Calculated results with some random noise added

Q: What does approximate HSE06 give for a nearest-neighbor pair of a Ti atom occupying a Hf site and substitutional Mg on the Hf sublattice in monoclinic HfO2?
A: The charge-conserving binding energy for Mg_Hf(0) + Ti_Hf(0) → Mg_Hf–Ti_Hf(0) is 0.45 eV.

Q: What does approximate HSE06 give for the F-on-O substitution and H at an interstitial site on neighbouring sites in wurtzite ZnO (remark: F_O–H_i(+2) is lower with its parts further apart)?
A: The binding energy with the Fermi level at the valence band's top is -0.67 eV.

Q: What does approximate HSE06 give for N occupying one O site in the first coordination shell of substitutional C on the N site in Si2N2O [Cmc21]?
A: The binding energy (positive if they attract) (C_N(+1) + N_O(+1) → C_N–N_O(+2)) is 0.79 eV.

Q: What does approximate HSE06 give for a complex of Ge at a Ga site and substitutional Mn on the Ga sublattice in wurtzite GaN?
A: The complex binding energy for total charge 0 is 0.6 eV.

Q: What does approximate HSE06 give for carbon in place of one nitrogen atom beside beryllium on the aluminum site in wurtzite AlN?
A: The binding energy of the pair in charge state 0 is 1.27 eV.

Q: What does approximate HSE06 give for Al substituting for Zr paired with substitutional N on the O sublattice in monoclinic ZrO2?
A: The energy released by the reaction Al_Zr(-1) + N_O(-1) → Al_Zr–N_O(-2) is -0.32 eV.

Task: estimate the approximate HSE06 result for a nearest-neighbor pair of substitutional tin on the silicon sublattice and phosphorus in place of one silicon atom in alpha-quartz SiO2.
Answer: Fermi-level-dependent binding energy at the valence band's top 0.42 eV

Task: estimate the approximate HSE06 result for C on B's site next to N on B's site in h-BN [P63/mmc].
Answer: stabilization energy of the pair in C_B(0) + N_B(0) → C_B–N_B(0) 0.39 eV

Task: estimate the approximate HSE06 result for Sn in place of one In atom paired with the Ga vacancy in InGaZnO4 [P2/m] (an ordered alloy) (remark: the host may rearrange around v_Ga(0); v_Ga can rearrange into a lower defect).
Answer: binding energy with pair and constituents neutral 0.9 eV

Task: estimate the approximate HSE06 result for W replacing a Mo atom paired with a S vacancy in molybdenite (MoS2) [P63/mmc].
Answer: binding energy (positive if they attract) (between neutral defects) -0.4 eV

Task: estimate the approximate HSE06 result for the Y_Al-Zr_Al pair in α-Al2O3 [R-3c].
Answer: binding energy (positive if they attract) (between neutral defects) -0.14 eV

Task: estimate the approximate HSE06 result for Ga on Si's site next to interstitial F in Si-I.
Answer: binding energy with pair and constituents neutral 2.02 eV

Q: What does approximate HSE06 give for Cl in place of one O atom next to substitutional Hf on the Ga sublattice in β-Ga2O3?
A: The charge-conserving binding energy for Cl_O(+1) + Hf_Ga(+1) → Cl_O–Hf_Ga(+2) is -0.67 eV.

Task: estimate the approximate HSE06 result for a nearest-neighbor pair of magnesium at a carbon site and beryllium in place of one carbon atom in C [Fd-3m].
Answer: neutral-state association energy 6.53 eV

Task: estimate the approximate HSE06 result for the P_C-V_C pair in 4H-SiC.
Answer: energy gain upon P_C(+1) + v_C(+1) → P_C–v_C(+2) 0.09 eV

Task: estimate the approximate HSE06 result for a vacancy on the La site paired with a H atom at an interstitial site in rhombohedral perovskite LaAlO3 (remark: the host may rearrange around v_La–H_i(0)).
Answer: charge-neutral pair binding energy 6.15 eV